Estimates, from a fitted model

For the model, Fe3Be gets an ML-estimated electrical resistivity of 14.2 μΩ cm.

ML-estimated electrical resistivity of Cu6La3Ge5 at 300 K: 22 μΩ cm